Estimates for ideal, clean interfaces

estimated r2SCAN+rVV10 run on R3m NiS(02-21) on P-3m1 Co2AlSi2(0001) finished: interfacial work of separation = 1.66 J m-2
estimated r2SCAN+rVV10 run on Al(111)/SrSn(010) interface finished: interfacial work of separation = 0.93 J m-2
estimated r2SCAN+rVV10 run on Ti₅Si₄(101)/NdPdBi(100) interface (remark: this method failed a lab check: work of separation) finished: interfacial work of separation = 2.28 J m-2
estimated r2SCAN+rVV10 run on hexagonal MoTe₂(0001)/Ba₂BiSbO₆(11-20) interface finished: interfacial work of separation = 0.32 J m-2
estimated r2SCAN+rVV10 run on Sn(110)/BaZnOS(001) interface (remark: this method failed a lab check: work of separation) finished: interfacial work of separation = 0.53 J m-2
estimated r2SCAN+rVV10 run on F-43m BeTe(110) on I-42d AgInS2(110) finished: interfacial work of separation = 1.27 J m-2
estimated r2SCAN+rVV10 run on CuAu₃(110)/AlP(110) interface (remark: this method failed a lab check: work of separation) finished: interfacial work of separation = 1.86 J m-2
estimated r2SCAN+rVV10 run on Y₄C₅(010)/Ta₂Ni(110) interface finished: interfacial work of separation = 4.19 J m-2
estimated r2SCAN+rVV10 run on Ti(10-10)/Sc₂C(0001) interface finished: interfacial work of separation = 2.9 J m-2
estimated r2SCAN+rVV10 run on Fddd Sc2Se3(001) on P-4m2 AlGaAs2(100) [zincblende (110)] finished: interfacial work of separation = 1.22 J m-2
estimated r2SCAN+rVV10 run on P6/mmm LaCu2(10-10) on Pmc21 ScAlN2(110) [wurtzite (10-10)] (remark: this method failed a lab check: work of separation) finished: interfacial work of separation = 1.9 J m-2
estimated r2SCAN+rVV10 run on Nb₃B₂(100)/KPrO₂(0001) interface (remark: this method failed a lab check: work of separation) finished: interfacial work of separation = 0.54 J m-2
estimated r2SCAN+rVV10 run on CuCrO₂(11-20)/Ag₂O₃(110) interface finished: interfacial work of separation = 2.06 J m-2
estimated r2SCAN+rVV10 run on Cu₂GeTe₃(010)/MgSe(100) interface (remark: this method failed a lab check: work of separation) finished: interfacial work of separation = 0.28 J m-2
estimated r2SCAN+rVV10 run on W₂B(101)/Ga(100) interface finished: interfacial work of separation = 3.35 J m-2
estimated r2SCAN+rVV10 run on Pnma Sb2Se3(100) on P4/nmm BiOCl(001) finished: interfacial work of separation = 0.22 J m-2
estimated r2SCAN+rVV10 run on TiW(110) [bcc (110)]/CuGaSe₂(110) interface (remark: this method failed a lab check: work of separation) finished: interfacial work of separation = 2.65 J m-2
estimated r2SCAN+rVV10 run on TiRe(100)/SrNbO₃(010) interface finished: interfacial work of separation = 3.11 J m-2
estimated r2SCAN+rVV10 run on W(110) on a Ni₂Si(101) substrate (remark: this method has passed no lab check, and failed one on pairs that react) finished: interfacial work of separation = 4.84 J m-2
estimated r2SCAN+rVV10 run on BaHfN₂(001)/orthorhombic CsPbBr₃(010) interface finished: interfacial work of separation = 0.73 J m-2
estimated r2SCAN+rVV10 run on FeB(210)/SrNbO₃(101) interface finished: interfacial work of separation = 2.69 J m-2
estimated r2SCAN+rVV10 run on YPt₂(100)/NbRh₃(110) interface finished: interfacial work of separation = 3.84 J m-2
estimated r2SCAN+rVV10 run on TiN(001) on a CaMoO₄(001) substrate (remark: this method failed a lab check: a work of adhesion's change between two substrates) finished: interfacial work of separation = 0.89 J m-2
estimated r2SCAN+rVV10 run on Mo(110)/Si₂N₂O(110) interface (remark: this method failed a lab check: work of separation) finished: interfacial work of separation = 2.56 J m-2